Approximate values: calculated results with some random noise added.

If you need the binding energy (isolated defects minus complex) for neutral defects for As on Si's site next to interstitial F in alpha-quartz SiO2 (P3221) (remark: F_i can rearrange into a lower defect), approximate HSE06 hybrid DFT gives 4.25 eV.
For AlAsP (68.75% P)/AlGaP (93.75% Al), strained to In0.0625Ga0.9375P (001), the valence band offset ΔE_v (positive if lower in Al0.9375Ga0.0625P) expected from approximate HSE06 + spin-orbit coupling is about 0.36 eV.
The vacancy formation energy E_f obtained with approximate r2SCAN meta-GGA for Ag migration by the vacancy mechanism in Ru (P63/mmc, hcp, on Ru's site, paired with a vacancy of Ru) is about 3.00 eV.
Going by approximate HSE06 hybrid DFT, the E(impurity at interface) − E(impurity in bulk Ge) for Tl incorporated on Ge or Si sites at the boundary between the Ge layer and the underlying Si(110) (1.59×10¹⁴ per cm²) should be about -0.01 eV.
Checked the approximate HSE06 hybrid DFT binding energy (isolated defects minus complex) for neutral defects for a sulfur-on-nitrogen substitution complexed with a lithium-on-aluminum substitution in AlN and got about 6.30 eV.
We report the approximate HSE06 hybrid DFT binding energy (isolated defects minus complex) for neutral defects for a magnesium-on-indium substitution complexed with a magnesium-on-indium substitution in InP (remark: the host may rearrange around Mg_In–Mg_In(0)) as -0.5 eV.
According to approximate HSE06 hybrid DFT, the binding energy (isolated defects minus complex) for Fermi energy at the valence band edge for an oxygen divacancy in ZrSiO4 (I41/amd) equals 1.5 eV.
The ε(0/1+) − E_v obtained with approximate PBE0 for B on Mg's site next to Na on Mg's site in MgO (Fm-3m) is 0.1 eV.
In approximate HSE06 hybrid DFT, the metastable E_c − ε(1-/0) associated with a zirconium-on-hafnium substitution complexed with a magnesium-on-hafnium substitution in HfO2 (Pca21) is 3.9 eV.
